The numbers that follow are not calculations or measurements: all are machine-learned estimates of what the specified method would give. Some random noise has been added.

This section concerns Re(0001)/AlN(11-20) (wurtzite structure) with 12.5 atoms of Cl per square nanometre between film and substrate (remark: this method failed its lab check), whose relaxed work of adhesion in surrogate r2SCAN+rVV10 is 1.0 J/m².
The work of separation (relaxed separated slabs minus the joined interface, per unit area, with the impurity on its preferred side) obtained with surrogate r2SCAN for the Fe(110)-on-rock salt-type NaCl(110) interface carrying H at a coverage of 0.58 ML (remark: not checked against measurements) is about 0.11 J/m2.
[surrogate r2SCAN+rVV10] The work of separation after relaxation for the NiAl(110)-on-V2C(111) (ζ-Fe2N structure) interface carrying 2.2e14 atoms/cm² of S (remark: this method has passed no lab check, and failed one on pairs that react) is 2.0 J/m2.
Note on aluminium diboride-type ScB2(10-11) coated with In(101), with Mn at a coverage of 0.89 ML at the boundary (remark: not checked against measurements): work of separation (relaxed, with the impurity staying on whichever surface gives the lower energy) with surrogate r2SCAN is 2.93 J/m².
Based on surrogate r2SCAN, the impurity-modified work of separation for Pd(001) on O-ended delafossite-type PtCoO2(0001) with C impurities at 7.3e14 cm⁻² trapped beneath the film (remark: not checked against measurements) is estimated at 1.09 J/m2.
In surrogate r2SCAN, the relaxed work of adhesion associated with Ir(001) on Nb2C(01-11) (anti-CdI2 structure) with 12.4 atoms of H per square nanometre between them (remark: not checked against measurements) is about 2.8 J/m².
In surrogate r2SCAN+rVV10, the interfacial work of separation (both surfaces relaxed, impurity retained by the one that binds it more strongly) associated with the Pt(111)/Al2O3(11-20) (corundum structure) stack with 5.6 atoms/nm² of Cr between the layers (remark: this method failed a lab check: a work of adhesion's change between two substrates) is 1.5 J/m2.
Surrogate r2SCAN+rVV10 puts the relaxed separation energy per unit area for Au(001) on anti-CdI2-type Nb2C(01-12) with 5.2e14 atoms/cm² of O trapped beneath the film (remark: this method has passed no lab check, and failed one on pairs that react) at about 1.5 J/m².
The surrogate r2SCAN+rVV10 prediction for the relaxed work of separation (cost per unit area of detaching the film, with the impurity on the more favourable face) of Pb(001) on LiNbO3(11-20) (lithium niobate structure) with H at a dose of 4.9e14 cm^-2 between them (remark: this method failed a lab check: a work of adhesion's change between two substrates) is 0.5 J/m2.
For the work of separation (relaxed separated slabs minus the joined interface, per unit area, with the impurity on its preferred side) of a layer of Cr(110) on a substrate of tungsten carbide-type TaN(10-10) with 1.1e15 atoms/cm² of B sandwiched between them (remark: not checked against measurements), surrogate r2SCAN yields about 2.3 J/m2.
In surrogate r2SCAN, the film-substrate work of separation (including relaxation, with the impurity remaining on the surface where it is more stable) associated with a layer of Sn(100) on a substrate of PtSi(210) (MnP structure) with a sheet density of 1.2e15 N atoms per cm² sandwiched between them (remark: not checked against measurements) is 1.1 J/m2.
We report the surrogate r2SCAN work of separation after relaxation for the Mo(110)/KCl(001) (rock salt structure) interface after the addition of an amount of P equivalent to 0.32 ML (remark: not checked against measurements) as 0.1 J/m².
For the Cd(0001)-on-baddeleyite-type ZrO2(111) interface carrying B at 1 monolayer coverage (remark: this method failed a lab check: a work of adhesion's change between two substrates), we find the surrogate r2SCAN+rVV10 interfacial work of separation to be 0.8 J/m².
When a layer of Ag(001) on a substrate of IrO2(100) (rutile structure) with a sheet density of 1.2e15 F atoms per cm² sandwiched between them (remark: not checked against measurements) is treated with surrogate r2SCAN, the relaxed work of separation (impurity left on the energetically preferred surface) is 1.6 J/m2.
For the relaxed film-substrate work of separation for TiN(001) on ZrO2(100) (polar orthorhombic hafnia structure) with F at a dose of 2.3e14 cm^-2 between them (remark: not checked against measurements), the surrogate r2SCAN value is about 1.4 J/m2.
This section concerns In(101)/VN(001) (rock salt structure) with Mg at 5.2 atoms per nm² between film and substrate (remark: not checked against measurements), whose relaxed interfacial work of separation in surrogate r2SCAN is about 1.1 J/m².
Surrogate r2SCAN+rVV10 predicts the relaxed separation energy per unit area for Rh(001) deposited over B at an areal density of 11.0 nm^-2 on lithium niobate-type LiNbO3(11-20) (remark: this method failed a lab check: a work of adhesion's change between two substrates) to be 1.85 J/m2.
The predicted separation energy per unit area (after relaxation, impurity kept on the side that minimizes the energy) for TiN(001) on ζ-Fe2N-type Mo2C(111) with 8.2 atoms of H per square nanometre between them (remark: not checked against measurements), using surrogate r2SCAN, is about 1.1 J/m².
